Neural-network predictions for possibly hypothetical materials (not calculations):

Sb₅₃Ba₂₉Ag₁₈ glass
functional: ML-r2SCAN+rVV10
remark: a learned potential made the glass
formation energy: -0.5 eV per atom

CaZn2Ge2 (I4/mmm)
functional: ML-r2SCAN
resistivity ρ at 300 K: 29 uOhm cm

C₈H₉ClF₃NO (No. 1)
functional: ML-r2SCAN+rVV10
shear modulus G: 5 GPa

GeMg₆O₈ (No. 225)
functional: ML-r2SCAN
predicted band gap Eg: 5.0 eV

Sb₆₄Ge₂₂Se₁₄ glass
functional: ML-r2SCAN+rVV10
remark: a learned potential made the glass
mass per unit volume: 5.8 g cm⁻³

Li on Ga2AsP(110)
functional: ML-r2SCAN
γ_int: -2.7 J/m^2

BiNiLu₄YO₆ (No. 57)
functional: ML-PBEsol
E_form: -2.9 eV per atom

film of Y₃Si₅ on GaN (0001̄)
functional: ML-r2SCAN with HSE06 band edges
remark: this method failed a lab check
n-type barrier height: 0.1 eV

amorphous As65Sb10S25
functional: an ML model of a learned potential
density (d): 4.2 g cm⁻³

Au(111) on WO3(001) (monoclinic tungsten trioxide structure)
functional: ML-r2SCAN+rVV10 with HSE06 band edges
n-type barrier height: 0.4 eV

Ag₂PSe₃ (No. 19), As atom occupying a Se lattice site
functional: ML-r2SCAN with HSE06 band edges
remark: further charges may be stable
(+1/0) thermodynamic transition level above the valence band edge: 0.2 eV

BiLaRb₂S₄ (No. 10)
functional: ML-r2SCAN+rVV10
effective mass of holes: 1.2 m0

Ge in Cu at 450 K
functional: ML-r2SCAN
Gibbs free energy of grain boundary segregation: -0.4 eV

crystalline Y–a-HfSiO₄ interface
functional: ML-r2SCAN
remark: a learned potential made the glass
unrelaxed Wad: 3.6 J/m^2

Y₃LiSiS₇ (No. 173), Li monovacancy, in the growth regime where the defect forms most readily
functional: ML-r2SCAN with HSE06 band edges
remark: further charges may be stable
formation energy (EF = Eg/2): 0.1 eV

Nb₄C₂BiAs (No. 187)
functional: ML-PBEsol
E_form: -0.6 eV per atom

amorphous Zn80N20 oxide
functional: ML-r2SCAN+rVV10
remark: a learned potential made the glass
mass per unit volume: 5.2 g cm⁻³

Pd₃Co–a-HfSiO₄ interface, interfacial oxygen 2 nm⁻²
functional: ML-r2SCAN
remark: a learned potential made the glass; this method failed a lab check
gate electrode EWF: 5.5 eV

PdNa₂Cl₆ (No. 225), Pd interstitial
functional: ML-r2SCAN+rVV10 with HSE06 band edges
remark: further charges may be stable
(0/-1) thermodynamic transition level above the valence band edge: 2.1 eV

Ru₂TiP₃(110) (No. 19)
functional: ML-r2SCAN
r²SCAN adsorption energy of HCOO: -2.1 eV

Zn2Ni3O8 (C2/m), (201) surface, from the bulk band edges
functional: ML-HSE06
ionization potential (IP): 8.0 eV

crystalline PtTa–a-Al₂O₃ interface
functional: ML-r2SCAN
remark: a learned potential made the glass
unrelaxed Wad: 3.1 J/m^2

H₄PbC₈N₄O₂ (No. 2)
functional: ML-r2SCAN+rVV10
shear modulus G: 8 GPa

Ti3Ge5N8 (R-3m)
functional: ML-LDA
shear modulus G: 102 GPa